Machine-learning estimates, not calculations

At the ML-r²SCAN level, I migration by the vacancy mechanism in Al2O3 [R-3c] (corundum, on O's site, paired with a vacancy of O, charge +1) shows a migration barrier of 4.75 eV. According to estimated r²SCAN, silicon-vacancy-assisted migration of silicon-site cobalt in 4H-silicon carbide [P63mc] (q = +1) has a migration barrier of 5.08 eV. At the estimated r²SCAN level, Re migration by the interstitial mechanism in CdTe [F-43m] (zinc-blende, charge +1) shows a migration barrier of 0.91 eV.